Estimated by a model fitted to DFT

A complex of As in place of one C atom and B at a C site in 4H-SiC was studied in estimated HSE06 (remark: shallow levels aren't counted), where its thermodynamic +1/0 level above the valence band equals 0.44 eV.